# A fitted model's guesses for materials that may not exist (not simulated directly)

With ML-r2SCAN+U, we obtain for NiGeB2O6 (P2/c, monoclinic) a predicted smallest direct gap of 4.32 eV.
Calculations on Ga2SiAs2 (R3m) with ML-HSE06 yield a predicted smallest direct gap of 1.44 eV.
Calculations on BiI5Br6 (P-1, triclinic) with ML-HSE06 yield a predicted smallest direct gap of 2.16 eV.
With ML-r2SCAN+rVV10, we obtain for NiMgLa2Se5 (Pm, monoclinic) a predicted smallest direct gap of 0.50 eV.
Calculations on Al3SiCN3 (P3m1, trigonal) with ML-HSE06 yield a predicted smallest direct gap of 4.82 eV.
With ML-HSE06, we obtain for Ca9As2P4O18 (P1, triclinic) a predicted smallest direct gap of 4.62 eV.
Calculations on TlLiFePO4F (Pnma, orthorhombic) with ML-r2SCAN+U yield a predicted smallest direct gap of 3.23 eV.
Calculations on SnSr4As4 (P-43n, cubic) with ML-HSE06 yield a predicted smallest direct gap of 1.57 eV.